Surrogate-model predictions

{"formula": "diamond", "case": "Ga_C substitutional defect immediately neighbouring a single B atom replacing C", "xc": "surrogate HSE06", "remark": "shallow levels aren't counted", "transition level for 0/-1 relative to the VBM [eV]": 2.08}
{"formula": "α-Al2O3", "case": "first-neighbour pair formed by Sn on the Al sublattice and Si substituting for Al", "xc": "ML-predicted HSE06", "remark": "shallow levels aren't counted", "transition level for +2/0 relative to the VBM [eV]": 5.28}
{"formula": "wurtzite GaN", "case": "In-on-Ga substitution immediately neighbouring a single Cu interstitial", "xc": "surrogate HSE06", "remark": "shallow levels aren't counted", "+1/-1 level relative to the VBM [eV]": 3.11}
{"formula": "SiGe, ordered as zinc blende (the real alloy is random)", "case": "nearest-neighbour pair of the K interstitial and O occupying one Si site", "xc": "ML-predicted HSE06", "remark": "shallow levels aren't counted", "ε(+1/0) referenced to the valence band edge [eV]": 0.55}
{"formula": "rutile SnO2", "case": "C_Sn-Zn_Sn pair", "xc": "ML-predicted HSE06", "remark": "shallow levels aren't counted", "(+2/+1) level measured from the valence band maximum [eV]": 0.19}
{"formula": "crystalline InGaZnO4, with Ga and Zn ordered in rows", "case": "complex of a Be atom occupying a Ga site and Nb replacing a Zn atom", "xc": "ML-estimated HSE06", "remark": "shallow levels aren't counted", "transition level above valence band (+1/0) [eV]": 2.97}
{"formula": "diamond-cubic Ge", "sg": "Fd-3m", "case": "one P atom in place of a host Ge atom directly beside one F atom in place of a host Ge atom", "xc": "ML-HSE06", "remark": "shallow levels aren't counted", "E(+1/0) − E_VBM [eV]": 0.31}
{"formula": "wurtzite AlN", "case": "nearest-neighbour pair of one Mo atom in place of a host Al atom and substitutional Sc on the Al site", "xc": "ML-predicted HSE06", "remark": "shallow levels aren't counted", "ε(+2/+1) − E_V [eV]": 1.91}
{"formula": "2H-MoS2", "sg": "P63/mmc", "case": "Be at a Mo site next to substitutional Ca on the Mo sublattice", "xc": "ML-predicted HSE06", "remark": "shallow levels aren't counted", "-1/-2 level relative to the VBM [eV]": 0.73}
{"formula": "rutile (TiO2)", "case": "single As atom replacing Ti directly beside Hf at a site normally held by Ti", "xc": "estimated HSE06", "remark": "shallow levels aren't counted", "transition level above valence band (+1/-1) [eV]": 2.76}
{"formula": "monoclinic HfO2", "case": "Si on O's site next to a vacancy of O", "xc": "estimated HSE06", "remark": "shallow levels aren't counted", "0/-1 level, VBM-referenced [eV]": 4.69}
{"formula": "zinc-blende GaAs", "case": "Ta occupying one Ga site with S at a site normally held by As as its nearest neighbour", "xc": "ML-predicted HSE06", "remark": "shallow levels aren't counted", "+1/0 thermodynamic level (from VBM) [eV]": 1.35}
{"formula": "MgO", "sg": "Fm-3m", "case": "Li interstitial next to an interstitial F atom", "xc": "ML-HSE06", "remark": "shallow levels aren't counted", "E(+2/+1) − E_VBM [eV]": 0.27}
{"formula": "HfZrO4", "sg": "Pc", "case": "B on Hf's site next to La on Zr's site, an ordered alloy", "xc": "surrogate HSE06", "remark": "shallow levels aren't counted", "thermodynamic +1/0 level above the valence band [eV]": 0.71}
{"formula": "hexagonal La2O3", "case": "Br on O's site next to N on O's site", "xc": "ML-predicted HSE06", "remark": "shallow levels aren't counted", "position of the +6/+5 level above the VBM [eV]": 1.09}
{"formula": "β-Ga2O3", "case": "Al on Ga's site next to O on Ga's site", "xc": "ML-predicted HSE06", "remark": "shallow levels aren't counted", "E(0/-1) − E_VBM [eV]": 2.91}